We used a machine-learned model to estimate what the named method would give for every value below; these are not calculations or measurements. Some random noise has been added.

The estimated HSE06 prediction for the binding energy (neutral pair relative to its separate neutral parts, positive if bound) of Sb at a site normally held by As immediately neighbouring substitutional O on the As site in zinc-blende GaAs is 0.5 eV.
Applied to one Cl atom in an interstitial position and interstitial Cl side by side in bixbyite Y2O3, estimated HSE06 gives the neutral complex binding energy as 0.45 eV.
For the pair stabilization energy (energy saved by combining two neutral defects into a neutral complex) of the first-neighbour pair formed by an extra B atom between lattice sites and Fe on the Zr sublattice in Hf0.5Zr0.5O2 in hafnia's polar orthorhombic form, with Hf and Zr in alternate (001) planes, estimated HSE06 yields 5.9 eV.
Method: estimated HSE06; property: pair binding energy; structure: the S-on-O substitution and the Re-on-Ti substitution in adjacent positions in the rutile TiO2 lattice (remark: all defects neutral); value: 1.2 eV.
This section concerns C at a site normally held by Zr next to one Au atom in an interstitial position in zircon, ZrSiO4, whose pair binding strength (energy by which the neutral pair lies below its separate neutral constituents) in estimated HSE06 is about 3.43 eV.
The estimated HSE06 defect-pair binding energy for the 1NN complex of a single Zn interstitial with one O atom in an interstitial position in ZnO (remark: all defects neutral) is 2.6 eV.
